Rough figures, taken from calculations and perturbed at random.

Result for the Al$_{\mathrm{Si}}$-H$_{\mathrm{i}}$ associate in diamond cubic Si, approximate HSE06 level, E$_{b}$ (neutral pair from neutral constituents, isolated defects minus complex): about 2.12 eV.
Based on approximate HSE06, the E$_{b}$ (neutral pair from neutral constituents, isolated defects minus complex) for the In$_{\mathrm{Si}}$-Pt$_{\mathrm{Si}}$ associate in c-Si is estimated at 0.37 eV.
In this work, the E$_{b}$ (neutral pair from neutral constituents, isolated defects minus complex) for the Mg$_{\mathrm{Hf}}$-H$_{\mathrm{i}}$ associate in HfZrO$_{4}$ (Pc, alloy in an ordered configuration) (remark: the host may rearrange around Mg_Hf(0)) at the approximate HSE06 level is 4.90 eV.
The E$_{b}$ (neutral pair from neutral constituents, isolated defects minus complex) obtained with approximate HSE06 for the As$_{\mathrm{Si}}$-Ga$_{\mathrm{Si}}$ associate in 4H-SiC (P6$_{3}$mc) is about 3.7 eV.
Density functional theory with approximate HSE06 puts the E$_{b}$ (neutral pair from neutral constituents, isolated defects minus complex) for the C$_{\mathrm{Ge}}$-O$_{\mathrm{i}}$ associate in alpha-Ge at about 0.73 eV.
The approximate HSE06 functional places the E$_{b}$ (neutral pair from neutral constituents, isolated defects minus complex) for Ga on Al's site next to a vacancy of O in θ-Al2O3 (C2/m) at 1.04 eV.
According to approximate HSE06, the E$_{b}$ (neutral pair from neutral constituents, isolated defects minus complex) for the Zr$_{\mathrm{Hf}}$-F$_{\mathrm{i}}$ associate in monoclinic HfO$_{2}$ (P2$_{1}$/c) (remark: the host may rearrange around Zr_Hf–F_i(0); Zr_Hf–F_i can rearrange into a lower defect; the host may rearrange around F_i(0); F_i can rearrange into a lower defect) equals -0.06 eV.
For Te on As's site next to Te on As's site in zinc-blende AlAs (F-43m) (remark: the host may rearrange around Te_As–Te_As(0)), approximate HSE06 gives the E$_{b}$ (neutral pair from neutral constituents, isolated defects minus complex) as about -0.49 eV.
Entry for the V$_{\mathrm{Te}}$-H$_{\mathrm{i}}$ associate in zinc-blende CdTe: approximate HSE06 E$_{b}$ (neutral pair from neutral constituents, isolated defects minus complex) = 1.40 eV.
For a system consisting of the Al$_{\mathrm{Hf}}$-H$_{\mathrm{i}}$ associate in HfO$_{2}$ (Pca2$_{1}$), the approximate HSE06 E$_{b}$ (neutral pair from neutral constituents, isolated defects minus complex) is about 5.26 eV.
For the E$_{b}$ (neutral pair from neutral constituents, isolated defects minus complex) of the Mg$_{\mathrm{In}}$-V$_{\mathrm{P}}$ associate in zinc-blende InP (F$\bar{4}$3m), approximate HSE06 yields about 1.44 eV.
For Zr on La's site next to a vacancy of O in hexagonal La2O3 (P-3m1) (remark: a level of Zr_La(0) may be missing), approximate HSE06 gives the E$_{b}$ (neutral pair from neutral constituents, isolated defects minus complex) as 0.37 eV.
In the approximate HSE06 description of the C$_{\mathrm{Si}}$-S$_{\mathrm{O}}$ associate in α-quartz SiO$_{2}$ (remark: C_Si–S_O can rearrange into a lower defect), the E$_{b}$ (neutral pair from neutral constituents, isolated defects minus complex) is 0.65 eV.
For Si on Hf's site next to Si on Hf's site in HfSiO4 (I41/amd), approximate HSE06 gives the E$_{b}$ (neutral pair from neutral constituents, isolated defects minus complex) as about 0.85 eV.
Next is the Zn$_{\mathrm{Ga}}$-H$_{\mathrm{i}}$ associate in CuAu-I ordered InGaAs$_{2}$ (P$\bar{4}$m2, alloy in an ordered configuration), where approximate HSE06 puts the E$_{b}$ (neutral pair from neutral constituents, isolated defects minus complex) at about 1.1 eV.
We report the approximate HSE06 E$_{b}$ (neutral pair from neutral constituents, isolated defects minus complex) for the Sn$_{\mathrm{Ge}}$-H$_{\mathrm{i}}$ associate in Ge-I as -0.38 eV.
Approximate HSE06 puts the E$_{b}$ (neutral pair from neutral constituents, isolated defects minus complex) for the Ti$_{\mathrm{Mg}}$-V$_{\mathrm{O}}$ associate in rock-salt MgO at 0.70 eV.
For the E$_{b}$ (neutral pair from neutral constituents, isolated defects minus complex) for the As$_{\mathrm{Si}}$-Cl$_{\mathrm{i}}$ associate in c-Si, the approximate HSE06 value is about 0.81 eV.
